1. C10H22O2 (space group P21/c): ML-r²SCAN+rVV10 modulus of rigidity (G) 6.5 GPa
2. cadmium indium sulfide Cd5InS6 (space group No. 160): ML-r²SCAN modulus of rigidity (G) 15.4 GPa
3. silver cerium oxide AgCe4O8 (space group No. 166): ML-r²SCAN modulus of rigidity (G) 35.3 GPa
4. tin aluminum phosphide SnAl2P3 (space group No. 11): ML-r²SCAN modulus of rigidity (G) 29.7 GPa
5. CoNbPN (space group No. 160): ML-r²SCAN modulus of rigidity (G) 97 GPa
6. intermetallic CaNd2Re3Nb9 (space group No. 42): ML-r²SCAN modulus of rigidity (G) 37.0 GPa
7. Sc2Tl2Sb2O (space group No. 139): ML-r²SCAN modulus of rigidity (G) 18.2 GPa
8. barium zinc selenide BaZnSe2 (space group No. 31): ML-r²SCAN+rVV10 modulus of rigidity (G) 20.2 GPa
9. intermetallic MgNb3Co8 (space group No. 156): ML-r²SCAN modulus of rigidity (G) 63 GPa
10. Y4GePSe2 (space group P2/m): ML-r²SCAN modulus of rigidity (G) 54 GPa
11. Mg5TiMnCoGeO12 (space group R-3m): ML-r²SCAN+U modulus of rigidity (G) 90 GPa
12. Zn8Ni7Pd16Pt (space group Fm-3m): ML-r²SCAN modulus of rigidity (G) 56 GPa
13. SnOHBr (space group No. 2): ML-r²SCAN+rVV10 modulus of rigidity (G) 9.2 GPa
14. iron indium germanide Fe2In2Ge (space group No. 164): ML-r²SCAN modulus of rigidity (G) 45.5 GPa
15. V2PO4F (space group No. 141): ML-r²SCAN+U+rVV10 modulus of rigidity (G) 66 GPa
16. MnSr2O3Cl (space group No. 129): ML-r²SCAN+U modulus of rigidity (G) 44.5 GPa